Surrogate-model predictions

ML-predicted r2SCAN+rVV10 predicts that rock-salt HoN(100) grown on cubic antiperovskite Ca<sub>3</sub>PN(100) has an ideal work of separation of 1.15 J/m2.
ML-predicted r2SCAN+rVV10 predicts that L21 Co<sub>2</sub>FeAl(110) grown on rock-salt LaBi(100) has an ideal work of separation of 1.85 J/m2.
ML-predicted r2SCAN+rVV10 predicts that hexagonal Hf<sub>5</sub>Si<sub>3</sub>(10-10) grown on tetragonal CuInS<sub>2</sub>(110) (remark: this method failed a lab check: work of separation) has an ideal work of separation of 2.81 J/m2.
ML-predicted r2SCAN+rVV10 predicts that hexagonal Be(0001) grown on trigonal Li<sub>2</sub>CeP<sub>2</sub>(10-11) (remark: this method failed a lab check: work of separation) has an ideal work of separation of 1.33 J/m2.
ML-predicted r2SCAN+rVV10 gives orthorhombic PtSi(011) grown on tetragonal CuAlSe<sub>2</sub>(103) (remark: this method failed a lab check: work of separation) an ideal work of separation of 1.25 J/m2.
ML-predicted r2SCAN+rVV10 predicts that CaCu5-type ThIr<sub>5</sub>(10-10) grown on hexagonal Pd<sub>2</sub>Si(10-10) has an ideal work of separation of 3.83 J/m2.
ML-predicted r2SCAN+rVV10 predicts that hexagonal Pm(0001) grown on oP<sub>10</sub>-CrB<sub>4</sub>(001) has an ideal work of separation of 3.43 J/m2.
ML-predicted r2SCAN+rVV10 predicts that Fm-3m Au(100) on Pnma BaI2(101) (remark: this method failed a lab check: work of separation) has an ideal work of separation of 0.67 J/m2.
ML-predicted r2SCAN+rVV10 gives Re(0001) in contact with HfO<sub>2</sub>(100) (polar orthorhombic hafnia type) (remark: this method failed a lab check: a work of adhesion's change between two substrates) an ideal work of separation of 1.67 J/m2.
ML-predicted r2SCAN+rVV10 predicts that Pm-3m Ni3Ge(110) on Fd-3m ZnRh2O4(110) (remark: this method failed a lab check: work of separation) has an ideal work of separation of 3.19 J/m2.
ML-predicted r2SCAN+rVV10 predicts that Ba(110) in contact with orthorhombic perovskite-type LaScO<sub>3</sub>(001) (remark: this method failed a lab check: a work of adhesion's change between two substrates) has an ideal work of separation of 0.8 J/m2.
ML-predicted r2SCAN+rVV10 gives hexagonal Cr<sub>2</sub>AlC(0001) grown on chalcopyrite ZnSnSb<sub>2</sub>(110) (remark: this method failed a lab check: work of separation) an ideal work of separation of 2.74 J/m2.
ML-predicted r2SCAN+rVV10 predicts that tetragonal Nb<sub>3</sub>B<sub>2</sub>(100) grown on CrB-type NiB(111) has an ideal work of separation of 4.31 J/m2.
ML-predicted r2SCAN+rVV10 gives monoclinic CoGe(001) grown on rhombohedral Ti<sub>8</sub>C<sub>5</sub>(01-15) an ideal work of separation of 3.61 J/m2.
ML-predicted r2SCAN+rVV10 gives rhombohedral KErTe<sub>2</sub>(0001) grown on orthorhombic ThSe<sub>2</sub>(001) an ideal work of separation of 0.56 J/m2.
ML-predicted r2SCAN+rVV10 predicts that bcc Nb(110) grown on monoclinic Nb<sub>6</sub>C<sub>5</sub>(021) has an ideal work of separation of 4.14 J/m2.
ML-predicted r2SCAN+rVV10 gives CuAu(101) in contact with In<sub>2</sub>O<sub>3</sub>(11−20) (corundum type) (remark: this method failed a lab check: a work of adhesion's change between two substrates) an ideal work of separation of 1.19 J/m2.
ML-predicted r2SCAN+rVV10 gives F-43m BN(111)B on R-3m RbLaS2(0001) an ideal work of separation of 0.27 J/m2.
ML-predicted r2SCAN+rVV10 gives hexagonal TiB<sub>2</sub>(10-12) grown on tetragonal TaAs(001) an ideal work of separation of 4.14 J/m2.
ML-predicted r2SCAN+rVV10 gives cubic LaSe(100) grown on orthorhombic YF<sub>3</sub>(010) (remark: this method failed a lab check: work of separation) an ideal work of separation of 0.67 J/m2.
ML-predicted r2SCAN+rVV10 gives monoclinic Sr<sub>2</sub>Ru<sub>3</sub>O<sub>10</sub>(10-1) grown on cubic BaNbO<sub>3</sub>(100) an ideal work of separation of 3.48 J/m2.
ML-predicted r2SCAN+rVV10 gives orthorhombic Mo<sub>2</sub>C(010) grown on tetragonal CuInSe<sub>2</sub>(101) (remark: this method failed a lab check: work of separation) an ideal work of separation of 2.38 J/m2.
ML-predicted r2SCAN+rVV10 gives CsCl-type TbZn(110) grown on cubic TbHg(111) an ideal work of separation of 1.96 J/m2.
ML-predicted r2SCAN+rVV10 gives orthorhombic FeB(110) grown on cubic MnO(100) (remark: this method failed a lab check: work of separation) an ideal work of separation of 1.57 J/m2.